Estimates for ideal, clean interfaces

crystal, theory, remark, work of separation [J m-2]
monoclinic MoO2(100) on GaAs(110), ML-predicted r2SCAN+rVV10, this method failed a lab check: work of separation, 0.62
Mo(100) on CoGa3(001), ML-predicted r2SCAN+rVV10, -, 4.35
TaN(11-20) (P-62m) on Ti8C5(01-12), ML-predicted r2SCAN+rVV10, -, 2.95
InBi(001) on MgO(100), ML-predicted r2SCAN+rVV10, this method failed a lab check: work of separation, 0.34
Fm-3m La(111) on Fm-3m MgSe(100), ML-predicted r2SCAN+rVV10, this method failed a lab check: work of separation, 1.17
P42/mnm GeO2(100) on I-42d CuGaTe2(110), ML-predicted r2SCAN+rVV10, -, 0.59
P213 RhSi(100) on Pmc21 ScAlN2(010) [wurtzite (10-10)], ML-predicted r2SCAN+rVV10, this method failed a lab check: work of separation, 2.16
bcc W(110) on Ga2S3(010), ML-predicted r2SCAN+rVV10, this method failed a lab check: work of separation, 1.76
LuPd(100) on Ta2C(10-10), ML-predicted r2SCAN+rVV10, -, 4.6
Tl(0001) on Ti(10-10), ML-predicted r2SCAN+rVV10, -, 2.19
film of Sr(111) on PbWO4(001), ML-predicted r2SCAN+rVV10, this method failed a lab check: a work of adhesion's change between two substrates, 1.17
P6/mmm LaGa2(0001) on P42/mnm MoO2(100), ML-predicted r2SCAN+rVV10, -, 2.82
YZn(110) on CuAu3(110), ML-predicted r2SCAN+rVV10, -, 3.38
cubic La(110) on W2C(010), ML-predicted r2SCAN+rVV10, -, 3.91
Fm-3m Na2S(110) on Pnma Sb2Se3(100), ML-predicted r2SCAN+rVV10, -, 0.33
BiO2(001) on CdF2(111), ML-predicted r2SCAN+rVV10, -, 0.79